Estimated by a model fitted to DFT

compound & theory & remark & work of separation [J/m²] \\
\hline
RbLuS2(0001) [R-3m] with a KDyS2(0001) [R-3m] overlayer & ML-r²SCAN+rVV10 & - & 1.26 \\
P-6m2 WC(10-11) on R-3 ZnTiO3(10-14) & ML-r²SCAN+rVV10 & this method failed a lab check: work of separation & 2.35 \\
Al(100) [Fm-3m] with a ScAl3(110) [Pm-3m] overlayer & ML-r²SCAN+rVV10 & - & 2.32 \\
P63/mmc Sr(0001) on P63/mmc Mo2GaC(0001) & ML-r²SCAN+rVV10 & - & 2.29 \\
P6/mmm TaB2(10-11) on Pm-3m MgPd(111) & ML-r²SCAN+rVV10 & - & 2.68 \\
Sn-terminated orthorhombic perovskite-structured CaSnO3(010)–Zr(0001) interface & ML-r²SCAN+rVV10 & this method failed a lab check: a work of adhesion's change between two substrates & 5.12 \\
P-62m Pt2Ge(10-10) on I4/mcm V5Si3(110) & ML-r²SCAN+rVV10 & - & 4.34 \\
BaCu2Se2(100) [Pnma] with a MoN(10-11) [P6_3mc] overlayer & ML-r²SCAN+rVV10 & this method failed a lab check: work of separation & 2.25 \\
RbHoS2(11-20) [R-3m] with a Co2FeAl(111) [Fm-3m] overlayer & ML-r²SCAN+rVV10 & this method failed a lab check: work of separation & 1.48 \\
Pm-3m SrMg(100) on Pm-3m YB6(111) & ML-r²SCAN+rVV10 & - & 1.25 \\
Ru7B3(10-10) [P6_3mc] with a Ti(10-10) [P6_3/mmc] overlayer & ML-r²SCAN+rVV10 & - & 6.09 \\
Fd-3m YNi2(110) on P63/mmc Zn(0001) & ML-r²SCAN+rVV10 & - & 2.78 \\
NbGa3(101) [I4/mmm] with a V2C(010) [Pbcn] overlayer & ML-r²SCAN+rVV10 & - & 3.78 \\
La(0001) [P6_3/mmc] with a Pa(110) [I4/mmm] overlayer & ML-r²SCAN+rVV10 & - & 2.45 \\
SrTiO3(100) [Pm-3m] with a SrNbO3(101) [Pnma] overlayer & ML-r²SCAN+rVV10 & this method failed a lab check: work of separation & 3.28 \\
CuBS2(110) [I-42d] with a Pd2Si(10-10) [P-62m] overlayer & ML-r²SCAN+rVV10 & this method failed a lab check: work of separation & 1.06 \\
Ag2MoO4(111) [Fd-3m] with a Ni(111) [Fm-3m] overlayer & ML-r²SCAN+rVV10 & this method failed a lab check: work of separation & 1.26 \\
AlGa3N4(010) [Cm] [wurtzite (11-20)] with an YIr2(100) [Fd-3m] overlayer & ML-r²SCAN+rVV10 & this method failed a lab check: work of separation & 2.58 \\
YB12(100) [Fm-3m] with a TiIr3(100) [Pm-3m] overlayer & ML-r²SCAN+rVV10 & - & 5.81 \\
CaNb2O4(010) [Pbcm] with an ErMg(110) [Pm-3m] overlayer & ML-r²SCAN+rVV10 & this method failed a lab check: work of separation & 1.53 \\
Im-3m Nb(100) on F-43m BAs(110) & ML-r²SCAN+rVV10 & this method failed a lab check: work of separation & 3.15 \\
TaC(100) [Fm-3m] with a Mo5Si3(100) [I4/mcm] overlayer & ML-r²SCAN+rVV10 & - & 3.18 \\
RbHoS2(0001) [R-3m] with a PdTe(0001) [P6_3/mmc] overlayer & ML-r²SCAN+rVV10 & this method failed a lab check: work of separation & 0.43 \\
LuNiSb(100) [F-43m] with a CrO2(100) [P4_2/mnm] overlayer & ML-r²SCAN+rVV10 & this method failed a lab check: work of separation & 2.62 \\
Ba2Nb5O9(001) [P4/mmm] with a NiAl(110) [Pm-3m] overlayer & ML-r²SCAN+rVV10 & - & 1.42 \\
P-3m1 PtTe2(0001) on Fm-3m RbI(110) & ML-r²SCAN+rVV10 & this method failed a lab check: work of separation & 0.23 \\
SiO2(10-10) [P3_221] with a Ru(0001) [P6_3/mmc] overlayer & ML-r²SCAN+rVV10 & this method failed a lab check: work of separation & 2.7 \\
P63/mcm Zr5Al3C(10-10) on P63/mmc Ta2GaC(0001) & ML-r²SCAN+rVV10 & - & 4.34 \\
LaBi(100) [Fm-3m] with an Os(10-11) [P6_3/mmc] overlayer & ML-r²SCAN+rVV10 & - & 2.6 \\
fluorite-structured CoSi2(111)–Li(110) interface & ML-r²SCAN+rVV10 & this method has passed no lab check, and failed one on pairs that react & 2.48 \\
CdSe(100) [F-43m] with a Ti6O(0001) [P-31c] overlayer & ML-r²SCAN+rVV10 & this method failed a lab check: work of separation & 2.61 \\
ScNi2(100) [Fd-3m] with a Mg(10-11) [P6_3/mmc] overlayer & ML-r²SCAN+rVV10 & - & 2.53 \\